Approximate values from a learned model for possibly hypothetical materials (not calculations)

We ran ML-r²SCAN on a neutral Zn vacancy in Mn2Zn3CdCo2Se10 (Cmc21) (Zn-rich) and found that its ΔEf is 2.4 eV.

We ran ML-r2SCAN+rVV10 on Ta0.41Nb0.4W0.11B0.08Ox glass (remark: a learned potential made the glass) and found that its E is 65 GPa.

When a (001)-oriented surface of HfZn2Ge2Se8 (P212121) is calculated with ML-r2SCAN+rVV10, the ionization potential is 6.0 eV.

We ran ML-r²SCAN on Cu2Mg3Sr2 (C2/m) and found that its Drude plasma frequency is 4.5 eV.